According to ML-r²SCAN, TaRhPtGa (I4̄m2) has a SOC-corrected formation energy of -0.64 eV per atom.

According to ML-r²SCAN, BaHg2Sn2 (C2/m) has a light transmittance τv of a 10 nm layer of 18.6 %.

According to ML-r²SCAN, MnAu2Ge (Pnma) has an unscreened Drude plasma energy of 3.99 eV.

According to ML-r²SCAN, Y₁₀V₅Cu₃Au₂ (P3̄m1) has an electrical resistivity times electron MFP of 34.7 ×10⁻¹⁶ Ω m².